A fitted model's guesses for real and hypothetical materials.

ML-DD-r²SCANH with spin-orbit coupling predicts that cubic magnesium selenide MgSe (space group F-43m) has a predicted E_g of 4.54 eV. ML-HSE06 with spin–orbit coupling predicts that the In0.1875Ga0.8125As0.1875P0.8125/InGaP (In fraction 0.375) heterojunction (substrate: GaAs(001)) (remark: this method failed a lab check) has a valence band discontinuity ΔE_v (positive if higher in In0.1875Ga0.8125As0.1875P0.8125) of 0.14 eV. ML-r2SCAN meta-GGA predicts that the orthorhombic rubidium tantalum sulfide Rb2Ta3S6 (010) surface (space group Cmc21) has a workfunction of 1.40 eV. an ML model of a dielectric-dependent hybrid with spin–orbit coupling predicts that the K0.5Ag0.5Nb0.75Sb0.25O3/KTa0.5Nb0.5O3 heterojunction (substrate: KTa0.75Nb0.25O3(001)) (remark: this method failed a lab check) has a valence band discontinuity ΔE_v (positive if higher in K0.5Ag0.5Nb0.75Sb0.25O3) of 0.13 eV.